Estimated by a model fitted to DFT

Task: estimate the estimated r²SCAN+rVV10 result for I41/amd Mo2N(001) on Pm-3m TiTc(110).
Answer: work of separation 4.3 J/m²